Rough figures, taken from calculations and perturbed at random.

Approximate HSE06 puts the segregation energy (from the interior of GaN) for Sc incorporated on Al or Ga sites at the Al0.25Ga0.75N/GaN(0001) heterojunction interface (incorporated dose: 2.85x10^14 at/cm2) at about -0.1 eV.
Turning to the junction between AlSb0.8125P0.1875 and InAs, strained to InAs (001), the approximate HSE06+SOC electron barrier from the first layer into the second amounts to -1.20 eV.
Modelling the InAs/GaSb(001) heterojunction with an interfacial Ge_Ga defect (incorporated dose: 1.33x10^14 at/cm2) with approximate r2SCAN, one finds that the segregation energy (from the interior of GaSb) is about -0.06 eV.
Using approximate HSE06, we find that the binding energy (positive if they attract) (Fermi level at mid-gap) for the Al–Zr complex (Al(Si)–Zr(Si)) in α-quartz SiO2 (P3221) is about -0.44 eV.
For tetragonal NbGa3(001) with a cubic LaRh2(100) overlayer, the work of separation at the approximate r2SCAN+rVV10 level of theory is 4.2 J/m².
